Surrogate-model predictions

Compound	Functional	Remark	Result
potassium bismuthide (0001) covered by magnesium sulfide (100)	estimated r2SCAN+rVV10	-	work of separation (WoS) 0.3 J/m²
KInTe₂(100) covered by molybdenum(111)	estimated r2SCAN+rVV10	this method failed a lab check: work of separation	work of separation (WoS) 2 J/m²
lanthanum oxybromide (001) covered by yttrium platinum antimonide (100)	estimated r2SCAN+rVV10	-	work of separation (WoS) 0.4 J/m²
potassium tetrachloroplatinate (111) covered by Y₆WO₁₂(011̄2)	estimated r2SCAN+rVV10	-	work of separation (WoS) 0.6 J/m²
I4/mmm Cs2HgO2(001) on P63/mmc SrCuAs(10-10)	estimated r2SCAN+rVV10	-	work of separation (WoS) 0.6 J/m²
I4/mcm V5Si3(101) on Pm-3m HoRh(110)	estimated r2SCAN+rVV10	-	work of separation (WoS) 3.4 J/m²
Ag₂BaS₂(0001) covered by silica(100) [P4₃2₁2]	estimated r2SCAN+rVV10	-	work of separation (WoS) 1.2 J/m²
rhombohedral gallium oxide (011̄2) covered by bismuth oxide (010)	estimated r2SCAN+rVV10	-	work of separation (WoS) 0.6 J/m²
Pm-3m SrTl(111) on P63/mmc Zr3Al3C5(0001)	estimated r2SCAN+rVV10	-	work of separation (WoS) 1.7 J/m²
P6/mmm YSi2(10-10) on I41/a BaWO4(001)	estimated r2SCAN+rVV10	this method failed a lab check: work of separation	work of separation (WoS) 0.5 J/m²
Im-3m Na(100) on Cmcm VB(111)	estimated r2SCAN+rVV10	-	work of separation (WoS) 1.2 J/m²
Fe₃Al₂Si₄(001) covered by Pt₆Si₅(001)	estimated r2SCAN+rVV10	-	work of separation (WoS) 4.2 J/m²
P63/mmc Nb4AlC3(0001) on Pmc21 AlGaN2(100) [wurtzite (11-20)]	estimated r2SCAN+rVV10	this method failed a lab check: work of separation	work of separation (WoS) 3 J/m²
LaGa₂(0001) covered by copper(111)	estimated r2SCAN+rVV10	-	work of separation (WoS) 2.9 J/m²
titanium monoboride (001) covered by niobium(110)	estimated r2SCAN+rVV10	-	work of separation (WoS) 4.6 J/m²
titanium(101̄0) covered by terbium arsenide (100)	estimated r2SCAN+rVV10	-	work of separation (WoS) 2.6 J/m²
I4/mmm NbPd3(101) on F-43m CuI(110)	estimated r2SCAN+rVV10	this method failed a lab check: work of separation	work of separation (WoS) 1.8 J/m²
gallium phosphide (110) covered by HoTl(100)	estimated r2SCAN+rVV10	this method failed a lab check: work of separation	work of separation (WoS) 2.3 J/m²
calcium(111) covered by Ti₅Se₄(110)	estimated r2SCAN+rVV10	-	work of separation (WoS) 1.2 J/m²
Fm-3m HfO2(111) on I41/amd ThSiO4(100)	estimated r2SCAN+rVV10	-	work of separation (WoS) 1.9 J/m²
tantalum digermanide (0001) covered by chromium(111)	estimated r2SCAN+rVV10	-	work of separation (WoS) 3.3 J/m²
lutetium nitride (100) covered by Mo₃Ge(100)	estimated r2SCAN+rVV10	this method failed a lab check: work of separation	work of separation (WoS) 2.5 J/m²
zinc tungstate (010) covered by Mo₃Ga(110)	estimated r2SCAN+rVV10	this method failed a lab check: work of separation	work of separation (WoS) 1.7 J/m²
barium magnesium fluoride (010) covered by Zr₅Si₃(101̄0)	estimated r2SCAN+rVV10	this method failed a lab check: work of separation	work of separation (WoS) 1 J/m²
interface between lanthanum(001) and Si-ended A15-type trivanadium silicide (111)	estimated r2SCAN+rVV10	this method has passed no lab check, and failed one on pairs that react	interfacial cleavage energy 2.8 J/m²
nickel(111) covered by SrGa₄(103)	estimated r2SCAN+rVV10	-	work of separation (WoS) 2.8 J/m²
tantalum arsenide (101) covered by iron platinum (001)	estimated r2SCAN+rVV10	-	work of separation (WoS) 4.2 J/m²
molybdenum mononitride (112̄0) covered by AuSn(0001)	estimated r2SCAN+rVV10	-	work of separation (WoS) 2.2 J/m²
YCuO₂(101̄0) covered by Ir₂Si(001)	estimated r2SCAN+rVV10	this method failed a lab check: work of separation	work of separation (WoS) 1.5 J/m²
Sr₂ZnN₂(001) covered by manganese arsenide (101̄0)	estimated r2SCAN+rVV10	this method failed a lab check: work of separation	work of separation (WoS) 0.7 J/m²
nickel chloride (0001) covered by Mo₃Ga(100)	estimated r2SCAN+rVV10	this method failed a lab check: work of separation	work of separation (WoS) 0.7 J/m²
praseodymium oxytelluride (101) covered by hexagonal carbon(0001)	estimated r2SCAN+rVV10	this method failed a lab check: work of separation	work of separation (WoS) 0.3 J/m²